Machine-learning estimates, not calculations

fcc Rh(100) grown on rhombohedral Ni3S2(10-11) by ML-r²SCAN+rVV10 -> interface separation energy 3.1 J m⁻²
hexagonal MoS2(0001) grown on tetragonal Cu2CdSiTe4(103) by ML-r²SCAN+rVV10 -> interface separation energy 0.3 J m⁻²
Pnnm Pd2B(110) on F-43m GaAs(110) by ML-r²SCAN+rVV10 (remark: this method failed a lab check: work of separation) -> interface separation energy 1.4 J m⁻²
monoclinic NbAs2(20-1) grown on tetragonal K2PdCl4(001) by ML-r²SCAN+rVV10 (remark: this method failed a lab check: work of separation) -> interface separation energy 0.2 J m⁻²
R-3m Bi2Se3(0001) on R-3m BaTiF6(11-20) by ML-r²SCAN+rVV10 -> interface separation energy 0.2 J m⁻²
R-3m Bi(01-12) on Pbca ZnSb(010) by ML-r²SCAN+rVV10 (remark: this method failed a lab check: work of separation) -> interface separation energy 0.6 J m⁻²
YB-terminated aluminium diboride-structured YB2(11−21)–Sr(111) interface by ML-r²SCAN+rVV10 (remark: this method has passed no lab check, and failed one on pairs that react) -> work of interfacial separation per unit area 1.6 J m⁻²
cubic LaPt2(100) grown on monoclinic Pd7Se2(10-1) by ML-r²SCAN+rVV10 -> interface separation energy 3.4 J m⁻²
Cmcm KCuO2(010) on I-42d CuGaSe2(101) by ML-r²SCAN+rVV10 -> interface separation energy 0.3 J m⁻²
marcasite-type NiSb2(101) grown on hexagonal Ru(0001) by ML-r²SCAN+rVV10 -> interface separation energy 2.7 J m⁻²
monoclinic Nb2Se3(10-1) grown on tetragonal NbP(001) by ML-r²SCAN+rVV10 -> interface separation energy 2.6 J m⁻²
cubic K2SiF6(111) grown on trigonal SiO2(10-10) by ML-r²SCAN+rVV10 -> interface separation energy 0.5 J m⁻²
cubic Pd3Sn(100) grown on rutile RuO2(110) by ML-r²SCAN+rVV10 -> interface separation energy 1.9 J m⁻²
tetragonal Zr3Ge(100) grown on anti-ThCr2Si2-type Gd2BiO2(001) by ML-r²SCAN+rVV10 -> interface separation energy 3 J m⁻²
Fm-3m TiC(100) on Pm-3m TmTl(110) by ML-r²SCAN+rVV10 -> interface separation energy 2.2 J m⁻²
K(110) on Sr-ended SrZrO3(010) (orthorhombic perovskite structure) by ML-r²SCAN+rVV10 (remark: this method failed a lab check: a work of adhesion's change between two substrates) -> work of interfacial separation per unit area 0.4 J m⁻²